Machine-learning estimates, not calculations

Q: What does ML-predicted r²SCAN+rVV10 give for TiB₂(0001) (P6/mmm) on top of WS₂(0001) (P6₃/mmc) (remark: this method failed a lab check: work of separation)?
A: The interface separation energy is 2.74 J m-2.

Q: What does ML-predicted r²SCAN+rVV10 give for P-4m2 Si3Ge(210) [diamond structure (310)] on Pnma Sr2Sn(001)?
A: The interface separation energy is 1.82 J m-2.

Q: What does ML-predicted r²SCAN+rVV10 give for Ti₂C(100) (Fd3̄m) on top of FeSi(100) (P2₁3) (remark: this method failed a lab check: work of separation)?
A: The interface separation energy is 4.46 J m-2.

Task: estimate the ML-predicted r²SCAN+rVV10 result for Ti₅Te₄(110) (I4/m) on top of Bi₂Se₃(0001) (R3̄m) (remark: this method failed a lab check: work of separation).
Answer: interface separation energy 0.46 J m-2

Q: What does ML-predicted r²SCAN+rVV10 give for La₁₀Si₈O₃(101̄0) (P6/mmm) on top of NdPt₂(111) (Fd3̄m)?
A: The interface separation energy is 2.69 J m-2.

Q: What does ML-predicted r²SCAN+rVV10 give for B₆P(101̄1) (R3̄m) on top of CdS(110) (F4̄3m)?
A: The interface separation energy is 1.82 J m-2.

Task: estimate the ML-predicted r²SCAN+rVV10 result for ScAl₃(100) (Pm3̄m) on top of TmTl(110) (Pm3̄m).
Answer: interface separation energy 1.99 J m-2

Task: estimate the ML-predicted r²SCAN+rVV10 result for NbSe₂(0001) (P6₃/mmc) on top of TaSb₂(201̄) (C2/m).
Answer: interface separation energy 0.59 J m-2

Task: estimate the ML-predicted r²SCAN+rVV10 result for Au(100) (Fm3̄m) on top of RuSe₂(100) (Pa3̄) (remark: this method failed a lab check: work of separation).
Answer: interface separation energy 1.54 J m-2

Task: estimate the ML-predicted r²SCAN+rVV10 result for I4/mmm SrGa4(101) on Im-3m Mo(100).
Answer: interface separation energy 3.59 J m-2

Q: What does ML-predicted r²SCAN+rVV10 give for Pm-3m RuAl(100) on Pnma PtGe(001)?
A: The interface separation energy is 4.16 J m-2.

Task: estimate the ML-predicted r²SCAN+rVV10 result for F-43m GaSb(100) on F-43m ScPtSb(100).
Answer: interface separation energy 1.97 J m-2

Q: What does ML-predicted r²SCAN+rVV10 give for YCo₅(112̄1) (P6/mmm) on top of PbTiO₃(100) (P4mm) (remark: this method failed a lab check: work of separation)?
A: The interface separation energy is 2.15 J m-2.

Q: What does ML-predicted r²SCAN+rVV10 give for I4/mmm HfH2(101) on Cmcm NiB(110)?
A: The interface separation energy is 3.4 J m-2.

Q: What does ML-predicted r²SCAN+rVV10 give for Fm-3m PaAs(100) on P-6m2 InSe(0001) (remark: this method failed a lab check: work of separation)?
A: The interface separation energy is 0.62 J m-2.

Q: What does ML-predicted r²SCAN+rVV10 give for ZrTe₂(0001) (P3̄m1) on top of Mo₅Ge₃(110) (I4/mcm)?
A: The interface separation energy is 1.06 J m-2.